Estimates, from a fitted model

# ML-estimated band gap energy [eV]; ML-estimated Debye temperature [K]; ML-estimated static permittivity; ML-estimated thermal conductivity [W/m·K]
CsSmSb2S7 is 2.0, 200, 17.5, 0.64
La1.9Nd0.1Ga0.33SbS5 is 1.8, 260, 24.2, 0.85
erbium rhodium chloride (Er2RhCl9) is 2.7, 180, 5.4, 1.01
Ag4As2O5 is 2.4, 200, 10.7, 0.80
Cs2CuGe3O8 is 3.1, 290, 7.1, 2.09
rubidium cadmium chloride (Rb3CdCl5) is 5.3, 160, 6.0, 0.88
Ag8GeS5.88Te0.12 is 1.2, 170, 13.5, 0.245
Cd3AsSe4Br is 2.2, 170, 13.9, 0.62
Cd0.29Zn0.5S0.71Se0.5 is 2.2, 240, 11.2, 1.48
sodium rubidium iridium sulfide (NaRbIrS3) (Cmcm, No. 63) is 1.2, 210, 8.5, 1.60
YAgHfSe4 is 1.3, 190, 18.6, 0.96
Lu0.75Nd2.25BS3O3 is 2.5, 320, 17.7, 1.93
Rb0.05Ba0.95S is 3.8, 240, 11.2, 3.52
GeLa3NaO7 is 5.0, 390, 17.9, 1.68
P2Li10S4B2O is 3.1, 440, 9.1, 2.68
cesium silver sulfide (CsAg5S3) is 1.3, 160, 13.8, 0.228
RbSb2CuSe4 (Cmcm) is 1.1, 180, 27.4, 0.64
Sr4GeN4 (Pnma, No. 62) is 1.7, 330, 15.7, 2.19
Sm2O2.8Se0.2 is 4.1, 380, 16.5, 3.04
As0.3In0.08Mg0.92S0.7 is 2.7, 390, 15.4, 1.97
scandium magnesium vanadium nitride (ScMg2VN4) (Pmn21, No. 31) is 2.5, 630, 13.0, 10.1
MgIn2S3.8Te0.2 is 2.5, 270, 11.6, 2.19
P0.25As0.75 is 0.26, 240, 17.8, 5.8
BaNa3P3S10 is 3.1, 230, 8.9, 0.90
WS1.89Te0.11 is 1.9, 250, 11.7, 50
ZnGe0.6P2Si0.4 (Pna21, No. 33) is 2.0, 440, 11.5, 16.0
La0.4Ti1.6O2.28N0.66 (Imma, No. 74) is 0.69, 580, 40.4, 2.55
In(KTe)3 is 2.2, 140, 8.2, 0.71
Ba2InSbO6 is 3.1, 480, 17.6, 5.9
Pr4MgN2Cl8 is 4.1, 260, 12.2, 1.15
barium cobalt manganese phosphide (BaCo0.08Mn1.92P2) is 0.75, 340, 21.8, 2.67
TbPrO3 is 4.9, 400, 23.6, 2.02